amorphous Sn50Si29Al21 oxide by ML-r2SCAN+rVV10 (remark: a learned potential made the glass) => E 105 GPa
NaScSe₂O₆ [P3̄] by ML-HSE06 => predicted band-gap energy 5.46 eV